Surrogate-model predictions

formula, theory, remark, work of separation [J/m²]
orthorhombic P(010)/orthorhombic Ag2O3(010) stack, ML-estimated r2SCAN+rVV10, -, 4.27
hexagonal LiO(10-10)/orthorhombic Ca2SnO4(010) stack, ML-estimated r2SCAN+rVV10, -, 1.01
cubic KCl(100)/trigonal Hf2N2S(0001) stack, ML-estimated r2SCAN+rVV10, -, 0.35
trigonal HfS2(0001)/orthorhombic Sc2S3(001) stack, ML-estimated r2SCAN+rVV10, -, 0.37
P63/mmc Hf(10-11) on Fm-3m CoSi2(111), ML-estimated r2SCAN+rVV10, -, 4.01
orthorhombic AuSn4(010)/rhombohedral Ni3Se2(10-11) stack, ML-estimated r2SCAN+rVV10, -, 0.79
I-4 Ni3P(100) on P-6m2 TaN(10-10), ML-estimated r2SCAN+rVV10, -, 2.06
Au(111) coating on Sc-terminated ScB2(11−21), ML-estimated r2SCAN+rVV10, "this method has passed no lab check, and failed one on pairs that react", 2.71
hexagonal Lu(10-11)/cubic Yb(111) stack, ML-estimated r2SCAN+rVV10, -, 2
cubic ScS(100)/tetragonal Cu2ZnGeS4(110) stack, ML-estimated r2SCAN+rVV10, this method failed a lab check: work of separation, 0.63
hexagonal SrAg5(0001)/cubic Ni3Ge(111) stack, ML-estimated r2SCAN+rVV10, -, 2.48
hexagonal WC(10-11)/tetragonal CuPN2(100) stack, ML-estimated r2SCAN+rVV10, this method failed a lab check: work of separation, 3.39
trigonal Ba5Nb4O15(0001)/cubic Na2Te(111) stack, ML-estimated r2SCAN+rVV10, -, 0.68
Co(0001) coating on MoC(10−10), ML-estimated r2SCAN+rVV10, "this method has passed no lab check, and failed one on pairs that react", 4.73
hexagonal LaZn5(10-10)/hexagonal La(0001) stack, ML-estimated r2SCAN+rVV10, -, 2.5
I4/mcm Zr2Ni(110) on P6/mmm ThIr5(0001), ML-estimated r2SCAN+rVV10, -, 6.78
cubic PbF2(110)/tetragonal CuGaS2(110) stack, ML-estimated r2SCAN+rVV10, -, 0.52
cubic PrPt2(110)/cubic TmIn3(110) stack, ML-estimated r2SCAN+rVV10, -, 2.84
trigonal Ta2C(0001)/cubic CoSi(100) stack, ML-estimated r2SCAN+rVV10, -, 4.8
tetragonal TiAlN2(001) [rock salt (100)]/cubic PbTiO3(100) stack, ML-estimated r2SCAN+rVV10, this method failed a lab check: work of separation, 3.6
cubic LaPb3(100)/cubic Mo3Si(100) stack, ML-estimated r2SCAN+rVV10, -, 2.78
orthorhombic KO(110)/orthorhombic InS(100) stack, ML-estimated r2SCAN+rVV10, -, 0.61
Pnma GaO2H(100) on I41/a BaMoO4(112), ML-estimated r2SCAN+rVV10, -, 0.69
tetragonal V3B2(110)/cubic Mg2GeO4(110) stack, ML-estimated r2SCAN+rVV10, this method failed a lab check: work of separation, 3.57
orthorhombic Zr2Se(010)/cubic Rb2TeCl6(111) stack, ML-estimated r2SCAN+rVV10, this method failed a lab check: work of separation, 1.78
Ga(010) coating on MoSi-terminated Mo3Si(001), ML-estimated r2SCAN+rVV10, "this method has passed no lab check, and failed one on pairs that react", 2.68
cubic YZn(100)/cubic ScB12(110) stack, ML-estimated r2SCAN+rVV10, -, 4.08
cubic Rh(110)/tetragonal Hf3Si2(100) stack, ML-estimated r2SCAN+rVV10, -, 5.72
Pm-3m TiIr3(110) on Pm-3m HfRu(100), ML-estimated r2SCAN+rVV10, -, 5.69
tetragonal MgH2(100)/cubic CuCl(110) stack, ML-estimated r2SCAN+rVV10, -, 0.85
tetragonal V3B2(100)/orthorhombic Sb2Se3(100) stack, ML-estimated r2SCAN+rVV10, this method failed a lab check: work of separation, 2.74
orthorhombic Ta5B6(111)/tetragonal TaRu(111) stack, ML-estimated r2SCAN+rVV10, -, 5